To the reader: each result here is what a machine-learned model estimates the named functional would give, not a calculation or measurement. Some random noise has been added.

With ML-predicted HSE06, the neutral complex binding energy for S at a site normally held by O paired with an extra Mo atom between lattice sites at nearest-neighbour distance in Si2N2O (Cmc21) is 0.9 eV.
In the case of a pair of adjacent defects in rutile TiO2 comprising the Au interstitial and interstitial Mn, the pair dissociation energy (energy needed to split the neutral pair into isolated neutral defects) from ML-predicted HSE06 is 2.2 eV.
Turning to Sb substituting for Mo and the Cu-on-Mo substitution on neighbouring sites in bulk 2H-MoS2 (remark: all defects neutral), the ML-predicted HSE06 pair binding energy amounts to 0.3 eV.
For a system consisting of one Ni atom in place of a host Hf atom and Na at a site normally held by Hf in adjacent positions in the HfSiO4 (I41/amd) lattice, the ML-predicted HSE06 binding energy (energy released when two neutral defects form a neutral pair) is 1.0 eV.
The entry for the Fe-on-Si substitution paired with the O monovacancy at nearest-neighbour distance in hafnon, HfSiO4 records the ML-predicted HSE06 neutral binding energy (referenced to the two isolated neutral defects, positive if pairing is favoured) as 3.94 eV.
The ML-predicted HSE06 prediction for the binding energy (drop in energy from two distant neutral defects to one neutral pair) of a single F atom replacing O adjacent to Bi on the O sublattice in α-Al2O3 is 4.2 eV.
Method: ML-predicted HSE06; property: binding energy (drop in energy from two distant neutral defects to one neutral pair); structure: F substituting for Se as a nearest neighbour of Br occupying one Se site in monolayer MoSe2; value: 1.1 eV.
The defect-pair binding energy (all species neutral, positive for attraction) for interstitial Sc and a single Se atom replacing O on neighbouring sites in rutile TiO2, according to ML-predicted HSE06, is -0.14 eV.
Within the ML-predicted HSE06 approximation, the pair stabilization energy (energy saved by combining two neutral defects into a neutral complex) for the nearest-neighbour pair of Ta substituting for In and substitutional As on the O site in crystalline InGaZnO4, with Ga and Zn ordered in rows takes the value about 1.88 eV.
For a system consisting of anatase TiO2 with S on the O sublattice sitting right next to F at a site normally held by O (remark: all defects neutral), the ML-predicted HSE06 defect-pair binding energy is about 0.2 eV.
In ML-predicted HSE06, the pair binding energy (energy of the isolated neutral defects minus that of the neutral pair) associated with a pair of adjacent defects in monolayer MoTe2 comprising substitutional Pt on the Te site and the Te vacancy is 1.0 eV.
We consider a pair of adjacent defects in La2O3 comprising the Pd interstitial and the Au_La substitutional defect, for which the ML-predicted HSE06 complex binding energy (sum of the two neutral formation energies minus that of the neutral pair) is 4.5 eV.
We report the ML-predicted HSE06 defect-defect binding energy for the nearest-neighbour configuration of substitutional H on the As site and Si substituting for Ga in InGaAs2 (P-4m2) (remark: all defects neutral) as about 0.4 eV.
Question: For HfSiO4 containing Mg on the Hf sublattice and the C_O substitutional defect as nearest neighbours, what is the defect binding energy (pair and separate parts all uncharged, positive means bound) in ML-predicted HSE06? Answer: 2.8 eV.
Entry for a complex of the V_O defect and the Au_Y substitutional defect at nearest-neighbour separation in Y2O3: ML-predicted HSE06 neutral complex binding energy = 6.5 eV.
With exchange and correlation described by ML-predicted HSE06, the defect binding energy (pair and separate parts all uncharged, positive means bound) for substitutional Cd on the B site adjacent to one F atom in an interstitial position in BAs (F-43m) is 0.8 eV.
